Surrogate-model predictions

We ran ML-estimated r2SCAN+rVV10 on Fm-3m PbSe(100) on I4/mmm Ba2ZnN2(101) and found that its interface separation energy is 0.7 J m⁻². When SrMoO$_{4}$(112) with a Pt(111) overlayer is calculated with ML-estimated r2SCAN+rVV10 (remark: this method failed a lab check: a work of adhesion's change between two substrates), the work of interfacial separation per unit area is 0.8 J m⁻². We ran ML-estimated r2SCAN+rVV10 on the β-TeO$_{3}$(01$\bar{1}$2)/orthorhombic inverse perovskite Sr$_{3}$SiO(010) interface and found that its interface separation energy is 5.1 J m⁻². We ran ML-estimated r2SCAN+rVV10 on the stannite-type Cu$_{2}$CdSnTe$_{4}$(001)/cubic GaN(100) interface and found that its interface separation energy is 2.3 J m⁻². When Pm-3m LaMg(110) on Pm-3m HfIr3(110) is calculated with ML-estimated r2SCAN+rVV10, the interface separation energy is 4.5 J m⁻². We ran ML-estimated r2SCAN+rVV10 on P-6m2 WC(11-20) on Ima2 Ca2Al2O5(010) (remark: this method failed a lab check: work of separation) and found that its interface separation energy is 2.3 J m⁻². We ran ML-estimated r2SCAN+rVV10 on the trigonal Ta$_{2}$C(0001)/γ-Ni(111) interface and found that its interface separation energy is 5.4 J m⁻². We ran ML-estimated r2SCAN+rVV10 on the cubic RbF(100)/cubic FeSi(100) interface and found that its interface separation energy is 0.5 J m⁻².